Machine-learning estimates, not calculations

With ML-predicted r2SCAN+rVV10, we obtain for Ni3B (011) on top of tetragonal MoO2 (100) a work of separation of 1.72 J/m².
Calculations on ilmenite-type CaSnO3 (01-12) on top of AlN (0001)A with ML-predicted r2SCAN+rVV10 yield a work of separation of 2.4 J/m².
With ML-predicted r2SCAN+rVV10, we obtain for Cu6Sn5 (110) on top of ErSb (100) a work of separation of 1.26 J/m².
Calculations on Cu (100) on top of Cr5B3 (112) with ML-predicted r2SCAN+rVV10 yield a work of separation of 3.72 J/m².
Calculations on Gd2BiO2 (001) on top of TbHg (111) with ML-predicted r2SCAN+rVV10 yield a work of separation of 2.4 J/m².
Calculations on I41md NbP(103) on Im-3m Mo(100) with ML-predicted r2SCAN+rVV10 yield a work of separation of 4.27 J/m².
With ML-predicted r2SCAN+rVV10, we obtain for Fd-3m Bi2Ir2O7(111) on P21/c Co2Al9(101) a work of separation of 3.16 J/m².
Calculations on Au (111) on top of AlAs (111)A with ML-predicted r2SCAN+rVV10 (remark: this method failed a lab check: work of separation) yield a work of separation of 1.87 J/m².
With ML-predicted r2SCAN+rVV10, we obtain for TbZn (110) on top of Co2MnSi (111) a work of separation of 3.71 J/m².
Calculations on R-3m LiPb(01-12) on Pnma HfSi(210) with ML-predicted r2SCAN+rVV10 yield a work of separation of 1.4 J/m².
Calculations on I41/a CaZnF4(001) on Fm-3m Cs2ZrCl6(100) with ML-predicted r2SCAN+rVV10 yield a work of separation of 0.24 J/m².
Calculations on ScRh3 (111) on top of CoF2 (110) with ML-predicted r2SCAN+rVV10 (remark: this method failed a lab check: work of separation) yield a work of separation of 1.26 J/m².